crystal & symmetry & case & functional & remark & result \\
\hline
CsBe$_{2}$TiF$_{8}$ & P$\bar{1}$, no. 2 & - & ML-HSE06 & - & estimated band gap E$_{g}$ 3.6 eV \\
V$_{2}$PdSe$_{4}$S$_{2}$ & C2/m, no. 12 & - & ML-r2SCAN+rVV10 & - & shear elastic modulus 22 GPa \\
La$_{2}$CdMnO$_{6}$ & C2/m, no. 12 & - & ML-HSE06 & - & estimated band gap E$_{g}$ 3.5 eV \\
Ni$_{4}$HfZr$_{3}$Si$_{4}$O$_{20}$(110) surface & P$\bar{1}$, no. 2 & - & ML-r2SCAN & - & ionization potential (IP) 6.6 eV \\
FrVO(P2O7) & P21/c & O vacancy, in the growth that favours it most & ML-r2SCAN with HSE06 band edges & further charges may be stable & formation energy for E$_{F}$ in the middle of the band gap 0.1 eV \\
Ba3Sn3N4 & C2 & - & ML-r2SCAN & - & K$_{0}$ 40 GPa \\
Sr2AlGeP & P21/m & Zn on Al's site, in the growth that favours it most & ML-r2SCAN+rVV10 with HSE06 band edges & further charges may be stable & formation energy for E$_{F}$ in the middle of the band gap 0.8 eV \\
ZnFe$_{2}$O$_{4}$(110) covered by HfSiS(001) & - & - & ML-r2SCAN+rVV10 with HSE06 band edges & this method failed a lab check & n-type SBH 0.6 eV \\
Y$_{2}$Te$_{2}$S & P4/nnc, no. 126 & temperature: 300 & ML-r2SCAN+rVV10 & - & Tr(κ$_{L}$)/3 of the isotopically pure material at 300 K (BTE, r2SCAN functional) 2.2 W m⁻¹ K⁻¹ \\
Ca$_{2}$C$_{7}$O$_{16}$ & R$\bar{3}$, no. 148 & B replacing C (B$_\text{C}$) & ML-HSE06 & further charges may be stable & charge-state transition level (0/-) referenced to the VBM 1.8 eV \\
amorphous 48.1Al$_{2}$O$_{3}$·43ZrO$_{2}$·8.9TiO$_{2}$ & - & - & ML-r2SCAN with HSE06's shift & a learned potential made the glass; this method failed a lab check & estimated Tauc optical gap 4.6 eV \\
CsIrPbH$_{6}$ & P3m1, no. 156 & antisite Ir on the H sublattice (Ir$_\text{H}$) & ML-r2SCAN with HSE06 band edges & further charges may be stable & charge-state transition level (+/0) referenced to the VBM 1.1 eV \\